Learned estimates of DFT results for possibly hypothetical materials (not first-principles results).

Task: estimate the ML-r2SCAN result for Sc₂Ti₃O₉ (scandium titanium oxide) [#12].
Answer: mean linear CTE at room temperature 7.6 ppm/K

Task: estimate the ML-r2SCAN+rVV10 result for bilayer PdTe (remark: this method failed a lab check).
Answer: interfacial work of separation 0.761 J/m2

Q: What does ML-r2SCAN with HSE06 band edges give for a Sb dopant on a Ge site in BeAg₂GeSe₄ [#82] (remark: further charges may be stable)?
A: The (0/-) charge transition level above the VBM is 1.36 eV.

Task: estimate the ML-r2SCAN result for melt-quenched amorphous Zr₀.₇₈Y₀.₂₂OxNy (N/(N+O) = 0.1) (remark: a learned potential made the glass).
Answer: static relative permittivity 23.8

Task: estimate the ML-r2SCAN result for K₃La₂RhO₆ (potassium lanthanum rhodium oxide) [#12].
Answer: electron band mass 4.2 m_0

Task: estimate the ML-r2SCAN+rVV10, quasi-harmonic to first order result for Ba6LiTe12Ru2Rh6 [Cmc21].
Answer: αV/3 at room temperature (r2SCAN) 13.0 ppm/K

Q: What does ML-r2SCAN with HSE06 band edges give for the Au₂Bi/ZnS(110) interface (remark: this method failed a lab check)?
A: The electron Schottky barrier is 1.65 eV.

Q: What does ML-r2SCAN+rVV10 with HSE06 band edges give for a face-centered cubic Pb(111)/trigonal Mg₃Sb₂(0001) Schottky contact (remark: this method failed a lab check)?
A: The electron Schottky barrier is 0.30 eV.

Q: What does ML-r2SCANh give for MgInGaO₄ (magnesium indium gallium oxide) [#160]?
A: The static dielectric constant is 9.2.

Task: estimate the ML-r2SCAN result for a neutral Al vacancy defect in intermetallic Mg₅Zn₁₂Al₂ [#12] (Al-rich limit).
Answer: formation energy E_f 0.56 eV

Q: What does an ML model of a dielectric-dependent hybrid + SOC give for the SrSnO₃/BiSc₀.₂₅In₀.₇₅O₃ heterojunction, (001) orientation, at the in-plane lattice constant of SrTiO₃ (remark: this method failed a lab check)?
A: The CBO (BiSc₀.₂₅In₀.₇₅O₃ relative to SrSnO₃) is 0.59 eV.

Task: estimate the ML-RPBE result for a (101)-oriented intermetallic Ti₅Rh₄Au surface [#47].
Answer: CH₃ adsorption energy (RPBE) 0.20 eV